formula & symmetry & theory & remark & result \\
\hline
TiMn$_{4}$Al$_{3}$ intermetallic & P4/mmm & ML-r2SCAN & probably metallic, and in good metals electrons carry most of the heat & minimum lattice thermal conductivity 1.15 W/(m K) \\
Nb$_{42}$CoPd$_{3}$Rh$_{2}$ intermetallic & Cmmm & ML-r2SCAN & - & reflectance (550 nm) 64.1 % \\
Y$_{2}$F$_{2}$Br$_{3}$Cl & P3m1 & ML-r2SCAN+rVV10 shifted to the HSE06 gap & - & predicted onset above band gap 0.284 eV \\
Ra3SrMg4O12 & I4/mmm & ML-r2SCAN+U shifted to the HSE06 gap & - & Abbe number 25.3 \\
strontium magnesium nitride (Sr$_{11}$MgN$_{9}$) & Iba2 & ML-r2SCAN+rVV10 & probably metallic, and in good metals electrons carry most of the heat & minimum lattice thermal conductivity 0.759 W/(m K) \\
Sr2AgZn3P4 & P-4m2 & ML-r2SCAN & - & lowest plasma frequency 0.89 eV \\
Y$_{4}$BS$_{3}$ & Cmmm & ML-r2SCAN+rVV10 & - & reflectance (550 nm) 28.6 % \\
Ca2LaUS6 & P21/c & ML-r2SCAN & - & largest spin moment within a sphere 1.16 μB \\
magnesium osmium ruthenium carbide (MgOs$_{2}$RuC) & P4/mmm & ML-r2SCAN & - & interband ε2 (3 eV) 16.4 \\
S$_{4}$Co$_{2}$In$_{5}$ & P2/m & ML-r2SCAN & - & log moment slope with log volume 0.65 \\
Au$_{6}$SeF$_{5}$ & C2/m & ML-r2SCAN & - & interband ε2 (5 eV) 4.48 \\
rubidium nickel sulfide (RbNi$_{2}$S$_{2}$) & I4/mmm & ML-r2SCAN & - & states at the Fermi level 0.547 per eV per atom \\